Estimated by a model fitted to DFT

Cu (100) (Fm-3m)/Ta2Se3 (10-1) (P21/m) interface
functional: estimated r²SCAN+rVV10
interfacial work of separation: 1.23 J m-2

NbRh3 (100) (Pm-3m)/Ti2AlC (0001) (P63/mmc) interface
functional: estimated r²SCAN+rVV10
interfacial work of separation: 5.73 J m-2

Mo2B (211) (I4/mcm)/Ru (0001) (P63/mmc) interface
functional: estimated r²SCAN+rVV10
interfacial work of separation: 5.54 J m-2

Al (111) (Fm-3m)/SrTa2O6 (100) (Pnma) interface
functional: estimated r²SCAN+rVV10
remark: this method failed a lab check: work of separation
interfacial work of separation: 0.96 J m-2

C (0001) (P63/mmc)/LaNi2 (111) (Fd-3m) interface
functional: estimated r²SCAN+rVV10
interfacial work of separation: 1.17 J m-2

Ta2C (10-10) (P-3m1)/GeO2 (110) (P42/mnm) interface
functional: estimated r²SCAN+rVV10
remark: this method failed a lab check: work of separation
interfacial work of separation: 3.63 J m-2

FePt (001) (P4/mmm)/LiBr (100) (Fm-3m) interface
functional: estimated r²SCAN+rVV10
remark: this method failed a lab check: work of separation
interfacial work of separation: 0.77 J m-2

K2UO4 (001) (I4/mmm)/BiOI (001) (P4/nmm) interface
functional: estimated r²SCAN+rVV10
interfacial work of separation: 0.22 J m-2

FePd (101) (P4/mmm)/Pr2O2Te (103) (I4/mmm) interface
functional: estimated r²SCAN+rVV10
remark: this method failed a lab check: work of separation
interfacial work of separation: 1.48 J m-2

Re (10-11) (P63/mmc)/CaCO3 (10-14) (R-3c) interface
functional: estimated r²SCAN+rVV10
remark: this method failed a lab check: work of separation
interfacial work of separation: 0.95 J m-2

Ti3AlC2 (0001) (P63/mmc)/Ba2TiSi2O8 (110) (P4bm) interface
functional: estimated r²SCAN+rVV10
remark: this method failed a lab check: work of separation
interfacial work of separation: 2.35 J m-2

VRh3 (111) (Pm-3m)/ZrTe (10-10) (P-6m2) interface
functional: estimated r²SCAN+rVV10
interfacial work of separation: 1.88 J m-2

Mo3Si (110) (Pm-3n)/PbS (110) (Fm-3m) interface
functional: estimated r²SCAN+rVV10
remark: this method failed a lab check: work of separation
interfacial work of separation: 2.45 J m-2

MoTe2 (001) (P21/m)/Na (110) (Im-3m) interface
functional: estimated r²SCAN+rVV10
interfacial work of separation: 0.76 J m-2

La (110) (Fm-3m)/LuNiSb (110) (F-43m) interface
functional: estimated r²SCAN+rVV10
remark: this method failed a lab check: work of separation
interfacial work of separation: 2.13 J m-2

TiSe2 (0001) (P-3m1)/LiO (10-12) (P63/mmc) interface
functional: estimated r²SCAN+rVV10
remark: this method failed a lab check: work of separation
interfacial work of separation: 0.49 J m-2

ZrO2 (111) (Fm-3m)/TbPO4 (100) (I41/amd) interface
functional: estimated r²SCAN+rVV10
interfacial work of separation: 1.27 J m-2

Pm-3m HoHg(110) on R-3c NaNO3(11-20)
functional: estimated r²SCAN+rVV10
remark: this method failed a lab check: work of separation
interfacial work of separation: 1.76 J m-2

NiGe (101) (Pnma)/FeCo (110) (Pm-3m) interface
functional: estimated r²SCAN+rVV10
interfacial work of separation: 3.68 J m-2

MoO2 (010) (P21/c)/TaTe2 (20-1) (C2/m) interface
functional: estimated r²SCAN+rVV10
interfacial work of separation: 0.35 J m-2

Pnma Ru2Si(001) on I-42d ZnCN2(110)
functional: estimated r²SCAN+rVV10
remark: this method failed a lab check: work of separation
interfacial work of separation: 1.14 J m-2

ZnSe2 (100) (Pa-3)/LaOBr (001) (P4/nmm) interface
functional: estimated r²SCAN+rVV10
interfacial work of separation: 0.25 J m-2

AlSb (110) (F-43m)/GdGaO3 (100) (Pnma) interface
functional: estimated r²SCAN+rVV10
interfacial work of separation: 0.92 J m-2

Ta (110) on top of Sr-terminated SrSnO3 (010)
functional: estimated r²SCAN+rVV10
remark: this method failed a lab check: a work of adhesion's change between two substrates
interfacial work of separation: 1.61 J m-2

Ta2C (0001) (P-3m1)/MoSi2 (101) (I4/mmm) interface
functional: estimated r²SCAN+rVV10
interfacial work of separation: 4.72 J m-2

ZrW2 (111) (Fd-3m)/Ti5Al2C3 (0001) (R-3m) interface
functional: estimated r²SCAN+rVV10
interfacial work of separation: 5.61 J m-2

P21/c Pd7Se2(10-1) on I4/mcm Hf2Si(101)
functional: estimated r²SCAN+rVV10
interfacial work of separation: 4.35 J m-2

LaNi2 (100) (Fd-3m)/Ru4Si3 (001) (Pnma) interface
functional: estimated r²SCAN+rVV10
interfacial work of separation: 3.46 J m-2

NdGa2 (0001) (P6/mmm)/Ni3Se2 (10-11) (R32) interface
functional: estimated r²SCAN+rVV10
interfacial work of separation: 2.34 J m-2

HfTe3 (001) (P21/m)/Fe (110) (Im-3m) interface
functional: estimated r²SCAN+rVV10
interfacial work of separation: 1.61 J m-2

Bi2TeO5 (100) (Aem2)/HfO2 (100) (P42/nmc) interface
functional: estimated r²SCAN+rVV10
interfacial work of separation: 1.07 J m-2

Al3Sc(111) on ZrN(110) (rock salt structure)
functional: estimated r²SCAN+rVV10
remark: this method has passed no lab check, and failed one on pairs that react
interfacial work of separation: 2.97 J m-2